Estimates from a network trained on simulations for possibly hypothetical materials (not simulated directly):

ML-r2SCAN meta-GGA run on Ba2Y2Cu3 in R-3m finished: absorptive part of the interband relative permittivity at 2 eV = 9.0
ML-r2SCAN meta-GGA run on CrNb3(PO4)6 in R3 finished: single-crystal elastic constant C12 = 33 GPa
ML-r2SCAN meta-GGA run on SrK2ZrF8 in Pmmm finished: E(VB) − E(VB−1) = 0.005 eV
ML-r²SCAN+rVV10 with HSE06 band edges run on hexagonal Rb4KNaBi2 intermetallic in P-6m2, nickel incorporated on the bismuth sublattice (Ni_Bi), optimal growth conditions for forming the defect (remark: further charges may be stable) finished: charge-state 0 formation energy (E_F at the VB maximum) = 1.89 eV
ML-r²SCAN+U shifted to the HSE06 gap run on Li2HF6 in P42/mnm finished: direct contribution to the absorption coefficient at 589 nm = 0.0 per μm
ML-r2SCAN meta-GGA run on orthorhombic CoGa2Zn8 intermetallic in Immm finished: volume-normalized absorption cross section of a small nanosphere in water (400–700 nm) = 8.26 μm²/μm³
ML-r²SCAN+rVV10 run on orthorhombic Sr2Pt5Bi3 intermetallic in Ibam finished: cohesive energy of the solid = 4.73 eV atom⁻¹
ML-r2SCAN meta-GGA run on rhombohedral Hf2V17C3 (hafnium vanadium carbide) in R-3m finished: net spin moment = 0.001 μB/atom
ML-r2SCAN meta-GGA run on monoclinic Ge23SbO48 in C2 finished: volume-normalized absorption cross section of a small nanosphere in water (700–1350 nm) = 1.96 μm²/μm³
ML-r2SCAN meta-GGA run on rhombohedral Ir2Ta3 intermetallic in R-3m finished: absorptive part of the interband relative permittivity at 5 eV = 14.8
ML-r²SCAN with spin–orbit coupling run on triclinic C12H12As2O2S in P-1 finished: r2SCAN gap with SOC = 2.84 eV
ML-r²SCAN+rVV10 run on Mg3AgSb3 in P-6m2 finished: density of states at the Fermi level = 0.262 per eV per atom
ML-r2SCAN meta-GGA run on TaIr9Ga2 in P4/mmm finished: minimum Drude plasma frequency over polarization directions = 3.70 eV
ML-r²SCAN with spin–orbit coupling run on orthorhombic zinc dihydride in Pnma finished: valence-band spin splitting = 0.00 meV
ML-r2SCAN meta-GGA run on orthorhombic CaNbN2 (calcium niobium nitride) in Pnma finished: single-crystal elastic constant C13 = 99 GPa
ML-r²SCAN+rVV10 shifted to the HSE06 gap run on monoclinic SrNa2NpBr8 (strontium sodium neptunium bromide) in P2/m finished: static index of refraction (electronic only) = 1.82
ML-r2SCAN meta-GGA run on rhombohedral LuPd4Al3 intermetallic in R-3m finished: absorptive part of the interband relative permittivity at 5 eV = 6.79
ML-r²SCAN shifted to the HSE06 gap run on rhombohedral Rb2Na2SrSn4F14 in R3 finished: predicted absorption onset relative to the band gap = 0.083 eV
ML-r²SCAN+U run on triclinic Mg2YMoO6 (magnesium yttrium molybdenum oxide) in P-1, neutral missing magnesium atom (v_Mg), magnesium chemical potential at its upper limit finished: net moment change = -1.38 μB
ML-r2SCAN meta-GGA run on monoclinic YScW2C3 (yttrium scandium tungsten carbide) in Cm finished: hyperbolic bandwidth = 0.000 eV
ML-r2SCAN meta-GGA run on rhombohedral Ag3Hf3Te8 (silver hafnium telluride) in R-3m finished: ρ_calc = 7.25 g/cm^3
ML-r2SCAN meta-GGA run on tetragonal La5Mn2Al8Ga9Cu4Au2 in P4/mmm finished: volume-normalized absorption cross section of a small nanosphere in water (400–700 nm) = 13.8 μm²/μm³
ML-r2SCAN meta-GGA run on Ba2PtGa5 in Cmcm finished: 633 nm reflectance = 55.6 %
ML-r2SCAN meta-GGA run on Zn3(AsO4)2 in P21/c finished: maximum ω_LO(Γ) = 918 cm^-1